Machine-learned estimates follow: all values approximate what the named method would give, and none is a calculation or measurement. Some random noise has been added.

Modelling a layer of Cu(001) on a substrate of fluorite-structured CaF2(111) with magnesium at 0.83 monolayer coverage sandwiched between them (remark: not checked against measurements) with surrogate DFT-r2SCAN, one finds that the relaxed work of separation is 0.5 J m⁻².
Property: separation energy per unit area (after relaxation, impurity kept on the side that minimizes the energy); system: an interface holding 6.7 atoms of chromium per square nanometre between K(110) and calcium hexaboride-structured LaB6(111) (remark: this method has passed no lab check, and failed one on pairs that react); surrogate r2SCAN+rVV10 value: about 0.82 J m⁻².
With surrogate r2SCAN+rVV10, the relaxed separation work for the interface between W(110) and molybdenum disilicide-structured WSi2(101) containing an amount of sulfur equivalent to 0.45 ML (remark: this method has passed no lab check, and failed one on pairs that react) is about 1.3 J m⁻².
Surrogate r2SCAN+rVV10 | the Ir(001)/rock salt-structured TiN(001) interface after the addition of a sheet density of 7.5e14 aluminum atoms per cm² (remark: this method has passed no lab check, and failed one on pairs that react) | film-substrate work of separation (including relaxation, with the impurity remaining on the surface where it is more stable) | 2.7 J m⁻²
Property: relaxed separation work; system: TiN(001)/Mo-terminated CuAl2-structured Mo2B(001) with a sheet density of 8.2e14 manganese atoms per cm² between film and substrate (remark: this method has passed no lab check, and failed one on pairs that react); surrogate r2SCAN+rVV10 value: 3.5 J m⁻².
The surrogate r2SCAN+rVV10 prediction for the impurity-modified work of separation of W(110) in contact with rhombohedral perovskite-structured LaAlO3(11-20) across an interface containing 13.6 hydrogen atoms per square nanometre (remark: this method failed a lab check: a work of adhesion's change between two substrates) is 1.09 J m⁻².
The surrogate DFT-r2SCAN result for the work of adhesion (energy per area to part the interface into relaxed surfaces, leaving the impurity where the energy is lower) of VSi-terminated A15-structured V3Si(001) covered first with 8.4e14 atoms/cm² of magnesium and then with Al3Sc(111) (remark: not checked against measurements) is 1.4 J m⁻².
The surrogate DFT-r2SCAN value of the relaxed work of separation (cost per unit area of detaching the film, with the impurity on the more favourable face) for the TiN(001)/Si-terminated A15-structured V3Si(111) interface after the addition of a sheet density of 5.3e14 oxygen atoms per cm² (remark: not checked against measurements) is 1.27 J m⁻².
What does surrogate DFT-r2SCAN give for the relaxed work of separation (cost per unit area of detaching the film, with the impurity on the more favourable face) of Ti(0001) bonded to niobium monoxide-structured NbO(110) with an amount of titanium equivalent to 0.40 ML in between (remark: not checked against measurements)? about 4.58 J m⁻².
The separation energy per unit area (after relaxation, impurity kept on the side that minimizes the energy) that surrogate DFT-r2SCAN assigns to a film of Rh(111) on Al2O3(0001) (corundum type) with boron at a dose of 6.4e14 cm^-2 at the interface (remark: not checked against measurements) is about 2.63 J m⁻².
For TiO2(110) (rutile type) covered first with 7.3 atoms/nm² of chlorine and then with Sb(0001) (remark: not checked against measurements), the work of adhesion (energy per area to part the interface into relaxed surfaces, leaving the impurity where the energy is lower) expected from surrogate DFT-r2SCAN is about 0.0 J m⁻².
For Sn(100) on V-terminated cubic perovskite-structured SrVO3(001) with 6.9 atoms/nm² of sulfur trapped beneath the film (remark: not checked against measurements), the relaxed work of separation expected from surrogate DFT-r2SCAN is about 0.5 J m⁻².
The surrogate DFT-r2SCAN value of the work of separation after relaxation for TiN(001) on MnP-structured PtSi(111) with an amount of fluorine equivalent to 0.13 ML trapped beneath the film (remark: not checked against measurements) is about 0.58 J m⁻².
